Surrogate-model predictions

Q: What does surrogate r2SCAN+rVV10 give for a film of MoN(10-10) on LiTl(110)?
A: The work of interfacial separation is 1.68 J/m^2.

Q: What does surrogate r2SCAN+rVV10 give for Pm-3n W(111) on Immm Li2PdO2(001) (remark: this method failed a lab check: work of separation)?
A: The work of interfacial separation is 2.32 J/m^2.

Q: What does surrogate r2SCAN+rVV10 give for a film of Ti5Te4(110) on Ca2ZnN2(001) (remark: this method failed a lab check: work of separation)?
A: The work of interfacial separation is 1.02 J/m^2.

Task: estimate the surrogate r2SCAN+rVV10 result for the interface between Ca(001) and Sr-terminated orthorhombic perovskite-structured SrZrO3(010) (remark: this method failed a lab check: a work of adhesion's change between two substrates).
Answer: work of separation (WoS) 0.7 J/m^2

Q: What does surrogate r2SCAN+rVV10 give for P4/nmm ZrSiS(001) on I4/mmm K2MgH4(001) (remark: this method failed a lab check: work of separation)?
A: The work of interfacial separation is 0.32 J/m^2.

Q: What does surrogate r2SCAN+rVV10 give for a film of Lu2Si2O7(110) on MoO3(100)?
A: The work of interfacial separation is 0.45 J/m^2.

Q: What does surrogate r2SCAN+rVV10 give for P-3m1 SiTe2(10-10) on Fm-3m Pt(100)?
A: The work of interfacial separation is 2.92 J/m^2.

Task: estimate the surrogate r2SCAN+rVV10 result for R-3m RbLaO2(10-14) on Pna21 ZnCl2(100).
Answer: work of interfacial separation 1.05 J/m^2